Surrogate-model predictions

{"formula": "monoclinic HfO2", "sg": "P21/c", "case": "F on O's site next to Li on Hf's site", "xc": "ML-predicted HSE06", "binding energy for F_O(+1) + Li_Hf(-1) → F_O–Li_Hf(0) [eV]": 0.94}